Sn$_{4}$In$_{2}$Nb$_{6}$C$_{3}$ (P4/nmm, #129) by ML-r2SCAN, quasi-harmonic to first order → mean linear thermal expansion at 300 K by r2SCAN 10.0 10⁻⁶/K
Ac2CdTiO6 (P21/c), (011) surface by ML-r2SCAN+rVV10 → ionization energy 4.90 eV
amorphous Ga33Ge9Si11Te39S8 by ML-DFT-HSE06 (remark: a learned potential made the glass) → estimated gap without tail states 1.81 eV
a-Zn$_{0.62}$W$_{0.38}$O$_{x}$ by ML-r2SCAN+rVV10 (remark: a learned potential made the glass) → formation energy -1.97 eV/atom
Y$_{2}$Ca$_{2}$Se$_{5}$ (Cmce, #64) by ML-r2SCAN+rVV10 → electron effective mass 0.76 electron masses
TaPd$_{2}$ on a ZnS(001) substrate by ML-DFT-r2SCAN → interface energy 1.02 J/m²
amorphous SiO$_{2}$/HfO$_{2}$ stack with an oxide layer whose cations are 50% carbon and 50% phosphorus at a combined areal density of 10.9×10¹⁴ cm⁻² by ML-DFT-r2SCAN (remark: a learned potential made the glass; this method failed a lab check; the HfO2 is largely crystalline) → threshold shift -0.577 V
hexagonal Mg(0001) on top of orthorhombic YBO$_{3}$(100) by ML-r2SCAN+rVV10 with HSE06 band edges (remark: this method failed a lab check) → electron barrier 2.23 eV
Cu$_{4}$Nb$_{2}$Ba$_{2}$GeO$_{11}$ (P4$_{2}$/n, #86) by ML-DFT-r2SCAN → electronic permittivity 5.84
LaO2 (Cccm) by ML-HSE06, on the structure from r2SCAN → electronic permittivity 3.77
YO$_{2}$ (Pnma, #62) by ML-DFT-HSE06 → electronic permittivity 3.85
SiV$_{4}$S$_{8}$ (I$\bar{4}$m2, #119), paired Si-on-V and V-on-Si antisites, charge: 0 by ML-DFT-r2SCAN → energy to exchange two nearby atoms 1.71 eV
Mo(110) on Sn-ended CaSnO3(010) (orthorhombic perovskite structure) by ML-r2SCAN+rVV10 with HSE06 band edges → electron barrier 0.72 eV
CsCl-type LiTl(100) on top of trigonal Rb$_{2}$PtC$_{2}$(10$\bar{1}$0) by ML-r2SCAN+rVV10 (remark: this method failed a lab check) → work of separation 0.46 J/m²
UAg2TeO7 (P-1), neutral O vacancy, O-rich by ML-DFT-HSE06 → formation energy 1.89 eV
AlSb/GaAs$_{0.3125}$Sb$_{0.6875}$ heterojunction on a (001) ZnTe substrate by ML-HSE06 + spin-orbit coupling (remark: this method failed a lab check) → electron barrier from the first layer into the second -0.69 eV
amorphous germanium scandium tantalum titanium oxynitride (Ge$_{0.79}$Sc$_{0.11}$Ta$_{0.05}$Ti$_{0.05}$O$_{1.047}$N$_{0.615}$) by ML-DFT-r2SCAN (remark: a learned potential made the glass) → estimated gap with tail states 2.47 eV
C$_{6}$H$_{5}$NO$_{4}$S (P2$_{1}$/c, #14), (111) surface plane by ML-r2SCAN+rVV10 → surface energy 0.17 J/m²
TiMnZnS$_{4}$ (Imma, #74), neutral vacant Mn site, Mn-rich conditions by ML-DFT-r2SCAN → formation energy 2.77 eV
amorphous SiO$_{2}$/HfO$_{2}$ stack with an oxide layer whose cations are 50% aluminum and 50% yttrium at a combined areal density of 3.6×10¹⁴ cm⁻² by ML-DFT-r2SCAN (remark: a learned potential made the glass; this method failed a lab check; the HfO2 is largely crystalline) → threshold shift -0.171 V
TaN(11$\bar{2}$0) (P$\bar{6}$2m) on top of cubic LiCl(100) by ML-r2SCAN+rVV10 with HSE06 band edges (remark: this method failed a lab check) → electron barrier 5.37 eV
SrPtH3 (C2/c), (11-1) surface by ML-r2SCAN+rVV10 → surface energy 0.61 J/m²
VHS2 (Pna21) by ML-r2SCAN+rVV10 → hole mass 2.76 m_e
HfCd4Sb2PdO13 (C2), neutral O vacancy, O-rich by ML-DFT-r2SCAN → formation energy 2.37 eV
amorphous SiO2/HfO2 with an oxide layer of 50% Sr and 50% Ti by ML-DFT-r2SCAN (remark: a learned potential made the glass; this method failed a lab check; the HfO2 is largely crystalline) → threshold shift -0.628 V
amorphous silicon germanium oxide (Ge/(Si+Ge) = 0.24) by ML-r2SCAN with HSE06's shift (remark: a learned potential made the glass; this method failed a lab check) → estimated Tauc gap 6.08 eV
TiSn$_{2}$O$_{6}$ (P2$_{1}$/c, #14) by ML-DFT-r2SCAN → static dielectric constant 22.5
PdNi$_{3}$Te$_{2}$ (P4/mmm, #123), Pd vacancy hopping, path: the easiest by ML-r2SCAN on a learned potential's paths → migration barrier 1.32 eV
Si solute in Pd at 800 K by ML-DFT-r2SCAN → free energy of segregation to grain boundaries -0.92 eV
TiScCa$_{2}$O$_{6}$ (C2/m, #12) by ML-DFT-r2SCAN → formation energy -3.23 eV per atom
Zr (zirconium) (P6$_{3}$/mmc, #194), dilute solid solution of yttrium by ML-DFT-r2SCAN → heat of solution from its element 0.35 eV
GePdO$_{4}$ (P2$_{1}$2$_{1}$2$_{1}$, #19) by ML-DFT-r2SCAN → electron effective mass 1.82 electron masses